Surrogate-model predictions for possibly hypothetical materials:

Compound & Space group & System & Theory & Work function [eV] \\
\hline
Sr₄Au₉Al₁₃(213̄1) surface & P6̄m2 & - & ML-r²SCAN & 3.79 \\
Ca₄TiN₅(3 1 0) surface & I4/m & - & ML-r²SCAN & 3.47 \\
RhCuIr3 & Pnma & (013) surface & ML-r²SCAN & 5.29 \\
Y₂CoGa₄Ge₂(1 0 1) surface & I4/mmm & - & ML-r²SCAN & 3.95 \\
Ba₃Ti₁₈Ge₂B₆(1 1 0) surface & P4₂/m & - & ML-r2SCAN+rVV10 & 2.64 \\
Si₃Ag₃O₈(1 2 3) surface & Immm & - & ML-r²SCAN & 6.32 \\
CsY₃Al₄Te₂(112̄4) surface & P6̄m2 & - & ML-r²SCAN & 3.27 \\
Sc₇TiIn₈N₄(0 0 1) surface & P4₂/mmc & - & ML-r²SCAN & 4.11 \\